# Predictions of a model fitted to DFT for real and hypothetical materials (not simulated directly)

Crystal & Space group & Case & Method & Remark & IP [eV] \\
\hline
SrSc$_2$Te$_4$ (100) surface & Pnma & from the bulk band edges & ML-r2SCAN+rVV10 & - & 4.28 \\
Sr$_2$Ga$_2$GeO$_7$ (001) surface & P$\bar{4}$2$_1$m & from the bulk band edges & ML-r2SCAN & - & 3.45 \\
SrMn$_2$FeF$_{12}$ (001) surface & P$\bar{1}$ & from the bulk band edges & ML-r2SCAN+U & - & 8.50 \\
CuNi4O5 & Pnnm & (103) surface, from the bulk band edges & ML-r2SCAN+U & - & 4.54 \\
Li$_3$NdOTeSe (001) surface & P4/nmm & from the bulk band edges & ML-HSE06 & 4f levels left out & 5.20 \\
TeO2 & P42/mbc & (110) surface, from the bulk band edges & ML-r2SCAN+rVV10 & - & 6.28 \\
Ba$_6$W$_2$ON$_6$ (10$\bar{1}$4) surface & R$\bar{3}$ & from the bulk band edges & ML-r2SCAN & - & 2.08 \\
SrNi$_2$(AsO$_4$)$_2$ (01$\bar{1}$2) surface & R$\bar{3}$ & from the bulk band edges & ML-r2SCAN+U & - & 7.21 \\